These notes report only estimates from a machine-learned model of what the named methods would give, not calculations or measurements. Some random noise has been added.

Applied to an extra Co atom between lattice sites at the buried interface of Pt3Si-covered SiGe(110) (remark: an idealized interface), ML-estimated r2SCAN gives the interface segregation energy (lowest-energy interface site minus semiconductor bulk site) as -2.1 eV.
Note on Ge substituting for Si at the interface between VGe2 and Si(111) (remark: an idealized interface): segregation energy per dopant atom with ML-estimated r2SCAN is about -0.04 eV.
At the ML-estimated r2SCAN level, the segregation energy (negative when the best interface site is more stable than a site inside the semiconductor) for the Pt interstitial at the Ge(110) face beneath a layer of Ni3Sn4 (remark: an idealized interface) is about -2.0 eV.
Using ML-estimated HSE06, we find that the pair binding energy for the Hf_B substitutional defect directly beside substitutional P on the B site in zinc-blende BAs (remark: all defects neutral) is about 1.2 eV.
In ML-estimated HSE06, the neutral binding energy (referenced to the two isolated neutral defects, positive if pairing is favoured) associated with a single Zr interstitial trapped at a vacancy on the Se sublattice in bulk 2H-WSe2 is about 2.8 eV.
For the association energy (energy released on pairing, with all species neutral) for a defect pair in fluorite CeO2 with Cu occupying one Ce site next to Be at a site normally held by Ce, the ML-estimated HSE06 value is about 0.2 eV.
The pair binding strength (energy by which the neutral pair lies below its separate neutral constituents) obtained with ML-estimated HSE06 for Zn at a site normally held by Cd immediately neighbouring the B-on-Cd substitution in zinc-blende CdTe is about 0.4 eV.
